Machine-learning estimates, not calculations

With ML-predicted HSE, we obtain for Be on Al's site next to a vacancy of Al in α-Al2O3 in R-3c (remark: shallow levels aren't counted) a (−2/−3) CTL above the VBM of 2.18 eV.

With ML-predicted HSE, we obtain for the Fe-Fe pair (Fe_i–Fe_i) in cubic O3Y2 (remark: shallow levels aren't counted) a (−1/−2) CTL above the VBM of 5.62 eV.

With ML-estimated HSE, we obtain for the Ag-Sn pair (Ag_In–Sn_In) in GaInO4Zn in P2/m (long-range-ordered alloy) (remark: shallow levels aren't counted) a (+2/+1) CTL above the VBM of 0.03 eV.

With ML-predicted HSE, we obtain for the Zn-N pair (Zn_Si–N_i) in diamond cubic Si (remark: shallow levels aren't counted) a (0/−1) CTL above the VBM of 0.48 eV.

With surrogate HSE, we obtain for the Si-Ta pair (Si_O–Ta_Hf) in monoclinic HfO2 (remark: shallow levels aren't counted) a (0/−1) CTL above the VBM of 3.07 eV.

Calculations on the C-N pair (C_O–N_i) in bixbyite In2O3 in Ia-3 with ML-predicted HSE (remark: shallow levels aren't counted) yield a (+3/+1) CTL above the VBM of 2.57 eV.

With surrogate HSE, we obtain for the In-In pair (In_Ti–In_Ti) in anatase O2Ti (remark: shallow levels aren't counted) a (0/−2) CTL above the VBM of 1.11 eV.

With surrogate HSE, we obtain for As on Si's site next to Na on Si's site in alpha-quartz SiO2 in P3221 (remark: shallow levels aren't counted) a (−1/−2) CTL above the VBM of 3.15 eV.

Calculations on K on Al's site next to interstitial Mn in rhombohedral LaAlO3 in R-3c with ML-predicted HSE (remark: shallow levels aren't counted) yield a (−1/−2) CTL above the VBM of 4.06 eV.

With ML-estimated HSE, we obtain for the Na-C pair (Na_Si–C_i) in 4H-CSi in P63mc (remark: shallow levels aren't counted) a (+2/+1) CTL above the VBM of 0.38 eV.

Calculations on Sn on Ga's site next to interstitial Be in wurtzite GaN in P63mc with ML-HSE (remark: shallow levels aren't counted) yield a (+3/+1) CTL above the VBM of 2.64 eV.

Calculations on C on O's site next to interstitial Ni in beta-Ga2O3 in C2/m with ML-estimated HSE (remark: shallow levels aren't counted) yield a (−1/−2) CTL above the VBM of 4.15 eV.